Compound; Functional; Remark; Formation energy [eV/atom]
non-crystalline Si29.3Mg10.3O43.5N16.9; ML-r2SCAN; a learned potential made the glass; -2.33
non-crystalline Ge-S-Se-As (28 at.% S, 15 at.% Se and 10 at.% As, balance Ge); ML-r2SCAN+D3; a learned potential made the glass; -0.09
non-crystalline Ta21.2Si12.4O43.8N22.6; ML-r2SCAN; a learned potential made the glass; -2.18
non-crystalline Si26.8Al11.4Y1.2O36.3N24.2; ML-r2SCAN; a learned potential made the glass; -2.17
amorphous Sb79La21 oxide; ML-r2SCAN; a learned potential made the glass; -2.11
amorphous As83Ta17 oxide; ML-r2SCAN; a learned potential made the glass; -2.02
non-crystalline Te-As-Si (24 at.% As and 10 at.% Si, balance Te); ML-r2SCAN+D3; a learned potential made the glass; 0.09
non-crystalline Ga-Se-Al (37 at.% Se and 26 at.% Al, balance Ga); ML-r2SCAN+D3; a learned potential made the glass; -0.64
non-crystalline silicon aluminum lanthanum oxide (Si0.68Al0.22La0.1O1.84); ML-r2SCAN; a learned potential made the glass; -3.04
non-crystalline Sb-As-Ge-Si (24 at.% As, 9 at.% Ge and 5 at.% Si, balance Sb); ML-r2SCAN+D3; a learned potential made the glass; 0.01
non-crystalline Te-Sb-As-Ge-Se (17 at.% Sb, 13 at.% As, 10 at.% Ge and 10 at.% Se, balance Te); ML-r2SCAN+D3; a learned potential made the glass; 0.03
non-crystalline Si14.6Al13.1Ta8.8O48.9N14.6; ML-r2SCAN; a learned potential made the glass; -2.48
non-crystalline aluminum scandium silicon titanium oxide (Al0.51Sc0.35Si0.09Ti0.05O1.57); ML-r2SCAN; a learned potential made the glass; -3.30
amorphous Si69Al31 oxynitride with 32% N; ML-r2SCAN; a learned potential made the glass; -2.29
non-crystalline Se-Sb-Ge-Si (25 at.% Sb, 20 at.% Ge and 8 at.% Si, balance Se); ML-r2SCAN+D3; a learned potential made the glass; -0.13
non-crystalline Se-Sb-As-Ge (19 at.% Sb, 10 at.% As and 8 at.% Ge, balance Se); ML-r2SCAN+D3; a learned potential made the glass; -0.14
non-crystalline Te-Se-As-Ta (30 at.% Se, 23 at.% As and 15 at.% Ta, balance Te); ML-r2SCAN+D3; a learned potential made the glass; -0.21
non-crystalline silicon scandium tantalum oxide (Si0.41Sc0.31Ta0.28O1.985); ML-r2SCAN; a learned potential made the glass; -3.13
non-crystalline As-Se-Ge-S (25 at.% Se, 12 at.% Ge and 7 at.% S, balance As); ML-r2SCAN+D3; a learned potential made the glass; 0.01
non-crystalline Si31Y2.1Al2.5O55.4N9; ML-r2SCAN; a learned potential made the glass; -2.65
non-crystalline Se-Mn-Ge-Si (26 at.% Mn, 13 at.% Ge and 13 at.% Si, balance Se); ML-r2SCAN+D3; a learned potential made the glass; -0.53
non-crystalline Ge28.4Al10.5O38.5N22.6; ML-r2SCAN; a learned potential made the glass; -1.73
non-crystalline S-Sb-Ge-Te (26 at.% Sb, 22 at.% Ge and 21 at.% Te, balance S); ML-r2SCAN+D3; a learned potential made the glass; -0.08
non-crystalline Si-S-Sb-Se (30 at.% S, 28 at.% Sb and 7 at.% Se, balance Si); ML-r2SCAN+D3; a learned potential made the glass; -0.19